Surrogate-model predictions

- rock-salt MgO, diffusing Al interstitials [-1]: ML-estimated r2SCAN migration barrier 1.16 eV
- SiC (space group P63mc), Mg migration by the vacancy mechanism, 4H, on C's site, paired with a vacancy of C, charge -2: estimated r2SCAN energy barrier for diffusion (excluding formation) 4.27 eV
- TiO2 (space group P42/mnm), Ta_int with charge +5, rutile: ML-r2SCAN diffusion barrier 1.41 eV
- Si2N2O, +1 state of vacancy-mediated Cl_N (V_N partner), orthorhombic: ML-estimated r2SCAN diffusion barrier 4.71 eV
- HfO2 (space group Pca21), Fe hopping via vacancies, polar orthorhombic, on Hf's site, paired with a vacancy of Hf, charge -3: ML-predicted HSE06 diffusion barrier 2.93 eV
- HfSiO4, N_int [-1], zircon-type: surrogate HSE06 activation energy for migration 1.46 eV
- ZrO2 (space group P21/c), germanium migration by the interstitial mechanism, monoclinic, charge +2: ML-predicted r2SCAN migration barrier 2.72 eV
- Al (space group Fm-3m), I on the Al site paired with a Al vacancy, fcc: ML-predicted r2SCAN migration barrier 1 eV
- AlAs (space group F-43m), vacancy-mediated Li diffusion, zinc-blende, on Al's site, paired with a vacancy of Al, charge -5: ML-predicted HSE06 diffusion barrier 1.75 eV
- ZnSe (space group F-43m), Hf_Zn–V_Zn pair carrying total charge -1, zinc-blende: surrogate HSE06 migration barrier 1.61 eV
- wurtzite ZnO, +4 state of Te(i): surrogate HSE06 diffusion barrier 1.55 eV
- GeO2, interstitial C atom, q = +2, α-quartz: surrogate r2SCAN diffusion barrier 1.41 eV